Neural-network predictions for materials that may not exist.

1L BiOCl supported on Cu(100) was studied in ML-r2SCAN+rVV10 with HSE06 band edges (remark: this method failed a lab check), where its Schottky barrier to the conduction band equals -0.37 eV.